Surrogate-model predictions

ML-predicted r2SCAN run on Y2O3 (space group Ia-3), P hopping via vacancies, bixbyite, on O's site, paired with a vacancy of O, charge +1 finished: migration enthalpy = 1.78 eV
surrogate r2SCAN run on quartz-type GeO2, W atom at an interstitial site in charge state +3 finished: diffusion barrier = 1.47 eV
surrogate r2SCAN run on zinc-blende CdTe, Se_Te with a neighbouring V_Te with charge 0 finished: hopping barrier for long-range diffusion = 1.61 eV
ML-r2SCAN run on SnO2, +1 state of mobile interstitial Br, rutile finished: energy barrier for diffusion (excluding formation) = 0.54 eV